Learned estimates of DFT results for known or invented materials (not calculations).

At the ML-r2SCAN level, the Zr₂Pd/GaSb(100) contact shows an interface energy per unit area of -0.06 J m⁻².

At the ML-r2SCAN level, the Ti₃Ga/Si(111) contact, with N segregation shows an interface energy per unit area of -0.65 J m⁻².

According to ML-r2SCAN, the ZrSi₂/BAs(110) contact has an interface energy per unit area of 0.78 J m⁻².

At the ML-r2SCAN level, the Ir₂Si/InP(110) contact shows an interface energy per unit area of 0.81 J m⁻².

At the ML-r2SCAN level, Ti2Ga on AlAs(001) shows an interface energy per unit area of 0.56 J m⁻².

At the ML-r2SCAN level, Eu on AlGaSb2(001) shows an interface energy per unit area of -2.90 J m⁻².

According to ML-r2SCAN, the Mo/ZnO(0001) contact has an interface energy per unit area of -0.24 J m⁻².

According to ML-r2SCAN, RhPb2 on Si(110) has an interface energy per unit area of 0.05 J m⁻².

According to ML-r2SCAN, the Sc₃Si₅/InGaAs₂(001) contact has an interface energy per unit area of 0.16 J m⁻².

According to ML-r2SCAN, the LaPd₅/GaP(110) contact has an interface energy per unit area of -0.06 J m⁻².

At the ML-r2SCAN level, the HfIr₃/AlP(001) contact shows an interface energy per unit area of 0.68 J m⁻².

At the ML-r2SCAN level, Ca2N on Ge(001) shows an interface energy per unit area of -0.13 J m⁻².

At the ML-r2SCAN level, the Ni₂Ga₃/AlGaSb₂(110) contact shows an interface energy per unit area of 0.92 J m⁻².

At the ML-r2SCAN level, the Er/ZnTe(110) contact shows an interface energy per unit area of -2.08 J m⁻².

At the ML-r2SCAN level, the HfSi/AlN(0001) contact shows an interface energy per unit area of 2.26 J m⁻².

According to ML-r2SCAN, the Ni₅Ga₃/3C-SiC(100) contact has an interface energy per unit area of 1.40 J m⁻².

According to ML-r2SCAN, NbGe2 on AlGaAs2(001) has an interface energy per unit area of 1.20 J m⁻².

According to ML-r2SCAN, the WC/InGaP₂(110) contact has an interface energy per unit area of 2.31 J m⁻².

According to ML-r2SCAN, the Sc₅Si₃/Si(100) contact, with Sn segregation has an interface energy per unit area of 0.81 J m⁻².

At the ML-r2SCAN level, the V₃Ir/Si(100) contact shows an interface energy per unit area of 0.93 J m⁻².

At the ML-r2SCAN level, the CaSi/InP(110) contact shows an interface energy per unit area of -0.45 J m⁻².

At the ML-r2SCAN level, the ScNiGa₂/Ga₂AsP(001) contact shows an interface energy per unit area of 0.49 J m⁻².

At the ML-r2SCAN level, the MoAl₅/Ge(110) contact shows an interface energy per unit area of 1.07 J m⁻².

According to ML-r2SCAN, the Ca₅Ge₃/Si(100) contact has an interface energy per unit area of 0.21 J m⁻².

According to ML-r2SCAN, the YAu/6H-SiC(0001) contact has an interface energy per unit area of 1.49 J m⁻².

According to ML-r2SCAN, the TiS/Ge(100) contact has an interface energy per unit area of 1.05 J m⁻².

At the ML-r2SCAN level, TaB2 on GaN(10-10) shows an interface energy per unit area of 1.46 J m⁻².

According to ML-r2SCAN, the AuSn/In₂AsP(001) contact has an interface energy per unit area of 0.59 J m⁻².

According to ML-r2SCAN, the MoIr/ZnSe(110) contact has an interface energy per unit area of 1.72 J m⁻².

According to ML-r2SCAN, the Hf₅Si₃/ZnS(110) contact has an interface energy per unit area of 0.21 J m⁻².

According to ML-r2SCAN, the Sr₅Ge₃/In₂AsP(001) contact has an interface energy per unit area of -0.90 J m⁻².

According to ML-r2SCAN, the Sc₅Sn₃/O-terminated diamond(100) contact has an interface energy per unit area of -5.63 J m⁻².